Machine-learning estimates, not calculations

When tetragonal InGaP2(100) [zincblende (110)] covered by body-centered cubic Ta(111) is calculated with estimated r2SCAN+rVV10 (remark: this method failed a lab check: work of separation), the work of separation is 3.55 J/m².